Neural-network predictions for possibly hypothetical materials (not simulated directly).

Within ML-r2SCAN+rVV10, CsRu (space group Imm2, orthorhombic) is found to have a shear modulus of 7.3 GPa.